{"formula": "ordered Hf0.5Ti0.5Ag", "sg": "#123", "xc": "ML-r2SCAN", "remark": "probably metallic, and in good metals electrons carry most of the heat", "minimum lattice thermal conductivity [W/(m K)]": 0.68}
{"formula": "Co1 Ir3 Zr2", "sg": "#166", "xc": "ML-r2SCAN", "remark": "probably metallic, and in good metals electrons carry most of the heat", "minimum lattice thermal conductivity [W/(m K)]": 0.9}
{"formula": "Ba3 Bi1 Rh5 Sn3 Zn3", "sg": "#111", "xc": "ML-r2SCAN", "remark": "probably metallic, and in good metals electrons carry most of the heat", "minimum lattice thermal conductivity [W/(m K)]": 0.49}
{"formula": "Ni7 Zr1", "sg": "#187", "xc": "ML-r2SCAN", "remark": "probably metallic, and in good metals electrons carry most of the heat", "minimum lattice thermal conductivity [W/(m K)]": 1.2}
{"formula": "HfRhBi", "sg": "F-43m", "xc": "ML-r2SCAN", "minimum lattice thermal conductivity [W/(m K)]": 0.60}
{"formula": "Cu3 P2 V1", "sg": "#3", "xc": "ML-r2SCAN+rVV10", "remark": "probably metallic, and in good metals electrons carry most of the heat", "minimum lattice thermal conductivity [W/(m K)]": 1.2}
{"formula": "Be31 C16 Cr1", "sg": "#217", "xc": "ML-r2SCAN", "minimum lattice thermal conductivity [W/(m K)]": 3.1}
{"formula": "As1 Sb2 Te3 Y6", "sg": "#12", "xc": "ML-r2SCAN+rVV10", "remark": "probably metallic, and in good metals electrons carry most of the heat", "minimum lattice thermal conductivity [W/(m K)]": 0.58}
{"formula": "Co4 Se8 Te1", "sg": "#216", "xc": "ML-r2SCAN", "remark": "probably metallic, and in good metals electrons carry most of the heat", "minimum lattice thermal conductivity [W/(m K)]": 0.57}
{"formula": "Zr3V3Cr4Te20", "sg": "C2/m", "xc": "ML-r2SCAN+rVV10", "remark": "probably metallic, and in good metals electrons carry most of the heat", "minimum lattice thermal conductivity [W/(m K)]": 0.37}
{"formula": "Ag1 Al1 Ca1 Ni3 Ru1 Zn3", "sg": "#2", "xc": "ML-r2SCAN", "remark": "probably metallic, and in good metals electrons carry most of the heat", "minimum lattice thermal conductivity [W/(m K)]": 0.9}
{"formula": "Cr10Th3Te3", "sg": "P-62m", "xc": "ML-r2SCAN", "remark": "probably metallic, and in good metals electrons carry most of the heat", "minimum lattice thermal conductivity [W/(m K)]": 0.60}
{"formula": "H4 Li2 O9 Te2", "sg": "#9", "xc": "ML-r2SCAN+rVV10", "minimum lattice thermal conductivity [W/(m K)]": 1.3}
{"formula": "Ir7 Ni1", "sg": "#1", "xc": "ML-r2SCAN", "remark": "probably metallic, and in good metals electrons carry most of the heat", "minimum lattice thermal conductivity [W/(m K)]": 1.1}
{"formula": "Zr2AgAl", "sg": "P2/m", "xc": "ML-r2SCAN", "remark": "probably metallic, and in good metals electrons carry most of the heat", "minimum lattice thermal conductivity [W/(m K)]": 0.74}
{"formula": "Ca5 F2 N4 V1", "sg": "#38", "xc": "ML-r2SCAN", "minimum lattice thermal conductivity [W/(m K)]": 1.2}